This document contains no calculations or measurements, only machine-learned estimates of what each named method would give. Some random noise has been added.

With exchange and correlation described by ML-estimated HSE06, the pair binding energy (energy of the isolated neutral defects minus that of the neutral pair) for the nearest-neighbour configuration of one Li atom in an interstitial position and substitutional Si in Ge is 0.3 eV.
At the ML-estimated HSE06 level, the incremental interstitial binding energy for the defect in Ge made by adding interstitial W to a dopant-vacancy complex of composition In2V (remark: all defects neutral) is 2.15 eV.
ML-estimated HSE06 puts the defect-pair binding energy (all species neutral, positive for attraction) for the first-neighbour pair formed by a single Li atom replacing Ge and a single F atom replacing Si in SiGe, ordered as zinc blende (the real alloy is random) at about 3.08 eV.
ML-estimated HSE06 puts the association energy (energy released on pairing, with all species neutral) for substitutional Ru on the Ge site with one H atom in an interstitial position as its nearest neighbour in Ge (Fd-3m) at 1.9 eV.
The capture energy (drop in energy on adding one neutral interstitial to the neutral cluster) for an extra F atom between lattice sites bound to a cluster of four As substituted next to a vacancy in germanium, according to ML-estimated HSE06, is 0.8 eV.
In this work, the pair binding energy (energy of the isolated neutral defects minus that of the neutral pair) for substitutional Cu with the Cd-on-Ge substitution as its nearest neighbour in Ge at the ML-estimated HSE06 level is about 1.07 eV.
Property: defect binding energy (pair and separate parts all uncharged, positive means bound); system: a single Sb atom replacing Si immediately neighbouring Au substituting for Ge in SiGe; ML-estimated HSE06 value: 1.57 eV.
Question: For the first-neighbour pair formed by Ga on the Ge sublattice and C on the Ge sublattice in germanium, what is the association energy (energy released on pairing, with all species neutral) in ML-estimated HSE06? Answer: 0.3 eV.
Method: ML-estimated HSE06; property: neutral-pair binding energy (positive when the pair is more stable than its separate neutral parts); structure: the first-neighbour pair formed by an extra O atom between lattice sites and the Y-on-Si substitution in silicon; value: about 1.3 eV.
The ML-estimated HSE06 result for the neutral-pair binding energy (positive when the pair is more stable than its separate neutral parts) of B on the Si sublattice in the first coordination shell of the Co-on-Si substitution in Si (Fd-3m) is 0.4 eV.
Estimated neutral binding energy (referenced to the two isolated neutral defects, positive if pairing is favoured) for Au on the Ge sublattice directly beside O at an interstitial site in SiGe, ordered as zinc blende (the real alloy is random) (ML-estimated HSE06): 0.2 eV.
With ML-estimated HSE06, the total binding energy (fully separated minus clustered, neutral charge states throughout) for a complex of one vacancy and two Ga and two Al on adjoining lattice sites in silicon is about 4.9 eV.
For the pair stabilization energy (energy saved by combining two neutral defects into a neutral complex) for one Na atom in an interstitial position as a nearest neighbour of Sb at a site normally held by Ge in SiGe, ordered as zinc blende (the real alloy is random), the ML-estimated HSE06 value is 0.0 eV.
The ML-estimated HSE06 result for the pair dissociation energy (energy needed to split the neutral pair into isolated neutral defects) of the 1NN complex of Fe substituting for Ge with H at a site normally held by Si in SiGe (F-43m) is 1.42 eV.
